Surrogate-model predictions

{"formula": "baddeleyite-type HfO₂", "case": "Fe in an interstitial position adjacent to Cr in an interstitial position (Feᵢ–Crᵢ)", "xc": "ML-HSE06", "E_bind (positive if bound) for (Crᵢ–Feᵢ)[+2] from Crᵢ[+1] + Feᵢ[+1] [eV]": 0.21}
{"formula": "monoclinic ZrO₂", "sg": "P2₁/c, monoclinic", "case": "N in an interstitial position adjacent to a Si substitutional on Zr (Nᵢ–Si_Zr)", "xc": "estimated HSE06", "E_bind (positive if bound) for (Si_Zr–Nᵢ)[-1] from Si_Zr[0] + Nᵢ[-1] [eV]": 1.21}
{"formula": "α-Al₂O₃", "case": "K in an interstitial position adjacent to a Cl substitutional on O (Kᵢ–Cl_O)", "xc": "ML-HSE06", "E_bind (positive if bound) for (Cl_O–Kᵢ)[+2] from Cl_O[+1] + Kᵢ[+1] [eV]": -0.18}
{"formula": "4H-SiC", "case": "S substitutional on Si adjacent to an O substitutional on C (S_Si–O_C)", "xc": "ML-predicted HSE06", "E_bind (positive if bound) for (O_C–S_Si)[+2] from O_C[+1] + S_Si[+1] [eV]": 2.16}
{"formula": "HfZrO₄", "sg": "Pc, monoclinic", "case": "Be in an interstitial position adjacent to a Sr substitutional on Hf (Beᵢ–Sr_Hf), long-range-ordered alloy", "xc": "ML-estimated HSE06", "E_bind (positive if bound) for (Sr_Hf–Beᵢ)[+2] from Sr_Hf[0] + Beᵢ[+2] [eV]": 0.34}
{"formula": "cubic In₂O₃", "case": "Cu in an interstitial position adjacent to a Mg substitutional on In (Cuᵢ–Mg_In)", "xc": "surrogate HSE06", "E_bind (positive if bound) for (Mg_In–Cuᵢ)[+2] from Mg_In[0] + Cuᵢ[+2] [eV]": 1.3}
{"formula": "C", "sg": "Fd3̄m, cubic", "case": "Ni in an interstitial position adjacent to a B substitutional (Niᵢ–B_C)", "xc": "estimated HSE06", "E_bind (positive if bound) for (B_C–Niᵢ)[+1] from B_C[-1] + Niᵢ[+1] + h⁺ [eV]": 1.82}
{"formula": "beta-Ga₂O₃", "case": "Zr substitutional on Ga adjacent to an As substitutional on O (Zr_Ga–As_O)", "xc": "ML-HSE06", "E_bind (positive if bound) for neutral pair from neutral constituents [eV]": 1.79}
{"formula": "β-Si₃N₄", "sg": "P6₃/m, hexagonal", "case": "Na in an interstitial position adjacent to an Al substitutional on Si (Naᵢ–Al_Si)", "xc": "ML-HSE06", "E_bind (positive if bound) for (Al_Si–Naᵢ)[0] from Al_Si[-1] + Naᵢ[+1] [eV]": 0.75}
{"formula": "2H-MoS₂", "case": "Ta substitutional on Mo adjacent to an As substitutional on S (Ta_Mo–As_S)", "xc": "ML-predicted HSE06", "E_bind (positive if bound) for (As_S–Ta_Mo)[-2] from As_S[-1] + Ta_Mo[-1] [eV]": -0.7}
{"formula": "wurtzite ZnO", "sg": "P6₃mc, hexagonal", "case": "Cl in an interstitial position adjacent to a Se substitutional on O (Clᵢ–Se_O)", "xc": "estimated HSE06", "E_bind (positive if bound) for (Se_O–Clᵢ)[+1] from Se_O[0] + Clᵢ[+1] [eV]": 0.07}
{"formula": "diamond cubic Si", "sg": "Fd3̄m, cubic", "case": "Na in an interstitial position adjacent to Cr in an interstitial position (Naᵢ–Crᵢ)", "xc": "estimated HSE06", "E_bind (positive if bound) for p-type limit, E_F = E_v [eV]": -0.18}